Values estimated by a neural network for materials that may not exist.

monoclinic Sc6As2Al3Se [No. 12]; ML-r2SCAN+rVV10; cohesive energy with SOC: 4.79 eV atom⁻¹
hexagonal Y2Cu3In [No. 194]; ML-r2SCAN meta-GGA; reflectance at 450 nm: 49.1 %
monoclinic LiGa2CuTe2Se2 [No. 4]; ML-r2SCAN meta-GGA; average LO phonon energy: 28.8 meV
rhombohedral ZrBe3Ge2Pd9Pt [No. 148]; ML-r2SCAN meta-GGA; ⟨ε2^inter⟩ (800–2500 nm): 38.4